Machine-learning estimates for possibly hypothetical materials (not simulated directly).

When NiTiF6 (P-1) (temperature: 300 K) is calculated with ML-DFT-r2SCAN, the isotopically pure κ_ph is 4.6 W/(m K).

When Ba2MgTe2S (P-31m) is calculated with ML-r2SCAN+rVV10, the κ_L (avg., isotopically pure, 300 K, r2SCAN-BTE) is 1.65 W/(m K).

We ran ML-r2SCAN+rVV10 on Ba3RaCe4P8 (P1) and found that its κ_L (avg., isotopically pure, 300 K, r2SCAN-BTE) is 3.4 W/(m K).

We ran ML-r2SCAN+rVV10 on Sr2SnSbAs (R3) (temperature: 300) and found that its κ_L (avg., isotopically pure, 300 K, r2SCAN-BTE) is 1.37 W/(m K).

We ran ML-DFT-r2SCAN on CaBiO(PO4) (P21/c) (at 300 K) and found that its isotopically pure κ_ph is 1.96 W/(m K).

When Y3MnBSe7 (P6_3) (temperature: 300 K) is calculated with ML-DFT-r2SCAN, the isotopically pure κ_ph is 1.26 W/(m K).

When Mg2C (Fm-3m) (temperature: 300) is calculated with ML-r2SCAN+rVV10, the κ_L (avg., isotopically pure, 300 K, r2SCAN-BTE) is 31.4 W/(m K).

We ran ML-DFT-r2SCAN on Rb2Na4MoN4 (P-4m2) and found that its κ_L (avg., isotopically pure, 300 K, r2SCAN-BTE) is 1.96 W/(m K).

We ran ML-r2SCAN+U on Ca7NiIr2O12 (C2/m) (temperature: 300 K) and found that its isotopically pure κ_ph is 2.97 W/(m K).

We ran ML-r2SCAN+rVV10 on BaHg2ZnTe4 (P-1) and found that its κ_L (avg., isotopically pure, 300 K, r2SCAN-BTE) is 0.39 W/(m K).

When KNaLiP7 (P-1) (temperature: 300) is calculated with ML-DFT-r2SCAN, the κ_L (avg., isotopically pure, 300 K, r2SCAN-BTE) is 0.54 W/(m K).

We ran ML-r2SCAN+rVV10 on Y2SnSe4 (Pnma) (at 300 K) and found that its isotopically pure κ_ph is 0.74 W/(m K).

When Ba4Fe4O11 (P1) (temperature: 300 K) is calculated with ML-r2SCAN+U, the isotopically pure κ_ph is 2.27 W/(m K).

We ran ML-DFT-r2SCAN on KSrTb2CuSe2O4 (P21/c) (at 300 K) and found that its isotopically pure κ_ph is 2.55 W/(m K).

We ran ML-DFT-r2SCAN on KLiSi2 (P2/c) (temperature: 300 K) and found that its isotopically pure κ_ph is 0.83 W/(m K).

When K2HgTe (P4/mmm) is calculated with ML-r2SCAN+rVV10, the κ_L (avg., isotopically pure, 300 K, r2SCAN-BTE) is 0.72 W/(m K).

When Co4Al2O9 (P-3c1) (temperature: 300) is calculated with ML-DFT-r2SCAN, the κ_L (avg., isotopically pure, 300 K, r2SCAN-BTE) is 43 W/(m K).

When BaNiSnO4 (Imma) (at 300 K) is calculated with ML-r2SCAN+U, the isotopically pure κ_ph is 4.1 W/(m K).

When Ag2AuTaTe4 (P-42m) (temperature: 300) is calculated with ML-r2SCAN+rVV10, the κ_L (avg., isotopically pure, 300 K, r2SCAN-BTE) is 2.07 W/(m K).

We ran ML-DFT-r2SCAN on NaAuHfO3 (P2_1/m) (temperature: 300) and found that its κ_L (avg., isotopically pure, 300 K, r2SCAN-BTE) is 4.4 W/(m K).

When Li4SrBi2 (R-3m) is calculated with ML-DFT-r2SCAN, the κ_L (avg., isotopically pure, 300 K, r2SCAN-BTE) is 2.82 W/(m K).

We ran ML-r2SCAN+rVV10 on Sn2GeS6 (C2/c) and found that its κ_L (avg., isotopically pure, 300 K, r2SCAN-BTE) is 0.75 W/(m K).

When Ra2PbThO6 (R-3) is calculated with ML-DFT-r2SCAN, the κ_L (avg., isotopically pure, 300 K, r2SCAN-BTE) is 1.47 W/(m K).

We ran ML-DFT-r2SCAN on B11C12N9 (Fmm2) (temperature: 300 K) and found that its isotopically pure κ_ph is 136 W/(m K).

When Ag2CdSnTe3Se (Cm) (temperature: 300 K) is calculated with ML-r2SCAN+rVV10, the isotopically pure κ_ph is 0.71 W/(m K).

When Sc2(CN2)3 (scandium carbodiimide) (R-3c) is calculated with ML-DFT-r2SCAN, the κ_L (avg., isotopically pure, 300 K, r2SCAN-BTE) is 4.7 W/(m K).

When Ca2CrTeO6 (P21/c) (at 300 K) is calculated with ML-r2SCAN+U, the isotopically pure κ_ph is 6.8 W/(m K).

When Cs2Hg3S4 (Ibam) (temperature: 300) is calculated with ML-r2SCAN+rVV10, the κ_L (avg., isotopically pure, 300 K, r2SCAN-BTE) is 0.47 W/(m K).

We ran ML-DFT-r2SCAN on Ba6ZnRu2O12 (C2/m) (temperature: 300 K) and found that its isotopically pure κ_ph is 3.5 W/(m K).

We ran ML-DFT-r2SCAN on Gd3TeCl4 (C2/m) and found that its κ_L (avg., isotopically pure, 300 K, r2SCAN-BTE) is 2.16 W/(m K).

When ZnF2 (zinc fluoride) (P2_1/c) (temperature: 300 K) is calculated with ML-DFT-r2SCAN, the isotopically pure κ_ph is 4.3 W/(m K).

We ran ML-DFT-r2SCAN on CaMg3S4 (I-42m) (temperature: 300) and found that its κ_L (avg., isotopically pure, 300 K, r2SCAN-BTE) is 10.1 W/(m K).